Estimated by a model fitted to DFT

Task: estimate the surrogate r²SCAN+rVV10 result for a CuAu3(100)/Ta3B2(100) stack.
Answer: interface separation energy 3.86 J/m^2

Q: What does surrogate r²SCAN+rVV10 give for a Bi2In4S9(001)/cubic ZnS(110) stack?
A: The interface separation energy is 0.79 J/m^2.